Estimated by a model fitted to DFT

When the complex formed by Ga replacing In and B replacing In in zinc blende InP is calculated with estimated HSE06, the binding energy (positive if they attract) (Fermi level at the conduction band's bottom) is -0.08 eV.